- orthorhombic La5Au2As (100) (space group Pbam): ML-r2SCAN+rVV10 workfunction 2.7 eV
- amorphous 37.1Nb2O5·48.5SrO·14.4Ta2O5: ML-r2SCAN meta-GGA (remark: a learned potential made the glass) low-frequency dielectric constant 17